Neither calculated nor measured, every value below is a machine-learned model's estimate of what the named method would find. Some random noise has been added.

The surrogate HSE value of the complex binding energy (neutral defects, positive = bound) for Zr on B's site next to interstitial Ti in BN (F-43m) is 1.1 eV.
In the case of the Hf-vacancy pair (Hf_Ga–V_Ga) in CuAu-type In0.5Ga0.5As (ordered mixed crystal), the binding energy (positive if they attract) (between neutral defects) from surrogate HSE is 1.1 eV.
Q: What is the surrogate r²SCAN bulk-to-interface transfer energy (dopant energy at the best interface site minus that in the semiconductor) for the P-on-Si substitution at an interface site in the Sn/Si(110) stack (remark: an idealized interface)? A: -0.77 eV.
What does surrogate r²SCAN+rVV10 give for the relaxed work of separation of Al-terminated Ti2AlN(0001) covered first with O at 0.40 monolayer coverage and then with Ta(110) (remark: this method has passed no lab check, and failed one on pairs that react)? about 2.4 J m-2.
